Surrogate-model predictions

[ML-estimated r²SCAN+rVV10] F-43m GaP(111)B on Fm-3m Cs2TeCl6(111): work of separation = 0.45 J/m²
[ML-estimated r²SCAN+rVV10] R-3 Y6WO12(10-11) on R-3m KPrS2(0001): work of separation = 0.67 J/m²
[ML-estimated r²SCAN+rVV10] Fm-3m CeO2(111) on Fm-3m SnTe(111): work of separation = 0.53 J/m²
[ML-estimated r²SCAN+rVV10] orthorhombic CuSe2(101) on top of cubic PtSn2(110): work of separation = 0.75 J/m²
[ML-estimated r²SCAN+rVV10] P63/mcm Zr5Si3(10-10) on Pm-3m Ba3SnO(110): work of separation = 1.44 J/m²
[ML-estimated r²SCAN+rVV10] cubic FeCo(110) on top of cubic RbF(100) (remark: this method failed a lab check: work of separation): work of separation = 0.34 J/m²
[ML-estimated r²SCAN+rVV10] cubic ThN(100) on top of orthorhombic BaSiN2(010) (remark: this method failed a lab check: work of separation): work of separation = 0.61 J/m²
[ML-estimated r²SCAN+rVV10] tetragonal VNi3(112) on top of cubic Mg2Sn(111) (remark: this method failed a lab check: work of separation): work of separation = 2.11 J/m²
[ML-estimated r²SCAN+rVV10] hexagonal Pd2Si(0001) on top of hexagonal Tm(0001): work of separation = 4 J/m²
[ML-estimated r²SCAN+rVV10] Cd(0001)/Pd-terminated PdCoO2(0001) interface (remark: this method has passed no lab check, and failed one on pairs that react): work of separation = 3.11 J/m²
[ML-estimated r²SCAN+rVV10] hexagonal Zr2InN(0001) on top of cubic ZnCr2O4(110) (remark: this method failed a lab check: work of separation): work of separation = 3.45 J/m²
[ML-estimated r²SCAN+rVV10] P4/mmm BaNb4O6(001) on P-4m2 AlGaAs2(100) [zincblende (110)] (remark: this method failed a lab check: work of separation): work of separation = 0.7 J/m²
[ML-estimated r²SCAN+rVV10] hexagonal CuScO2(10-10) on top of hexagonal InGaO3(0001): work of separation = 1.79 J/m²
[ML-estimated r²SCAN+rVV10] cubic Pb(100) on top of orthorhombic CaTi2O4(001): work of separation = 1.08 J/m²
[ML-estimated r²SCAN+rVV10] cubic Na(111) on top of monoclinic CuAl(001): work of separation = 1.46 J/m²
[ML-estimated r²SCAN+rVV10] Fm-3m Pt(100) on Pm-3m LaSn3(100): work of separation = 3.8 J/m²
[ML-estimated r²SCAN+rVV10] hexagonal TaB2(10-12) on top of orthorhombic Ni2Ge(001): work of separation = 4.32 J/m²
[ML-estimated r²SCAN+rVV10] cubic Na2Te(111) on top of cubic PbS(100): work of separation = 0.41 J/m²
[ML-estimated r²SCAN+rVV10] Cr(110)/LaInO3(100) interface (remark: this method failed a lab check: a work of adhesion's change between two substrates): work of separation = 2.83 J/m²
[ML-estimated r²SCAN+rVV10] C2/m Nb2Se(001) on P21/m Zn3Mo2O9(101) (remark: this method failed a lab check: work of separation): work of separation = 0.7 J/m²
[ML-estimated r²SCAN+rVV10] orthorhombic Cu2CdSiSe4(010) on top of rhombohedral TlBiTe2(01-12): work of separation = 0.33 J/m²
[ML-estimated r²SCAN+rVV10] orthorhombic Nb3B4(101) on top of hexagonal Zr(10-11): work of separation = 4.66 J/m²
[ML-estimated r²SCAN+rVV10] Cmmm BiTi8O7(010) on P63/mmc Pt2Si3(10-10): work of separation = 1.71 J/m²
[ML-estimated r²SCAN+rVV10] Pm-3m Ti3AlN(100) on Pnma SrNbO3(010): work of separation = 3.8 J/m²
[ML-estimated r²SCAN+rVV10] cubic YPt3(100) on top of cubic ScAl3(111): work of separation = 4.47 J/m²
[ML-estimated r²SCAN+rVV10] Fm-3m TaN(100) on P63mc ZnS(0001)A (remark: this method failed a lab check: work of separation): work of separation = 0.79 J/m²
[ML-estimated r²SCAN+rVV10] Cmcm TaB(010) on Pna21 MgGeN2(100) (remark: this method failed a lab check: work of separation): work of separation = 3.46 J/m²
[ML-estimated r²SCAN+rVV10] tetragonal CoPt(001) on top of cubic YPt2(111): work of separation = 3.95 J/m²
[ML-estimated r²SCAN+rVV10] I4/mmm Gd2BiO2(001) on Im-3m Mo(111): work of separation = 3.08 J/m²
[ML-estimated r²SCAN+rVV10] P63/mmc Hf(0001) on Pm-3m VIr3(111): work of separation = 5.65 J/m²
[ML-estimated r²SCAN+rVV10] hexagonal VB2(10-12) on top of hexagonal Ru(10-11): work of separation = 4.89 J/m²
[ML-estimated r²SCAN+rVV10] rhombohedral RbLaS2(10-11) on top of tetragonal TmOI(001): work of separation = 0.17 J/m²